CaSnO<sub>3</sub>/Ca<sub>0.5</sub>Pb<sub>0.5</sub>SnO<sub>3</sub> heterojunction, pseudomorphic on KTaO<sub>3</sub>(001) by an ML model of a dielectric-dependent hybrid+SOC (remark: this method failed a lab check) => hole barrier from the first layer into the second layer -1.50 eV
Ba<sub>0.5</sub>Pb<sub>0.5</sub>Hf<sub>0.25</sub>Ti<sub>0.75</sub>O<sub>3</sub>/K<sub>0.5</sub>Na<sub>0.5</sub>Ta<sub>0.5</sub>Nb<sub>0.5</sub>O<sub>3</sub> heterojunction, pseudomorphic on SrTiO<sub>3</sub>(001) by an ML model of a dielectric-dependent hybrid+SOC (remark: this method failed a lab check) => hole barrier from the first layer into the second layer 0.99 eV
LaAl<sub>0.75</sub>Sc<sub>0.25</sub>O<sub>3</sub>/K<sub>0.5</sub>Na<sub>0.5</sub>TaO<sub>3</sub> heterojunction, pseudomorphic on KTaO<sub>3</sub>(001) by an ML model of a dielectric-dependent hybrid+SOC (remark: this method failed a lab check) => hole barrier from the first layer into the second layer 0.10 eV
β-Al<sub>1.25</sub>Ga<sub>0.75</sub>O<sub>3</sub>/β-Al<sub>0.75</sub>Ga<sub>1.25</sub>O<sub>3</sub> heterojunction, pseudomorphic on β-Al<sub>0.5</sub>In<sub>0.5</sub>GaO<sub>3</sub>(010) by an ML model of a dielectric-dependent hybrid+SOC (remark: this method failed a lab check) => hole barrier from the first layer into the second layer -0.10 eV